Predictions of a model fitted to DFT

Formula	Symmetry	System	Theory	Direction-averaged surface stress (tensile positive) [N/m]
V3CrF16	C2/m, no. 12	(11-2) surface	ML-r²SCAN+U	0.17
CrNi2	Pnma	(102) surface	ML-r²SCAN	1.38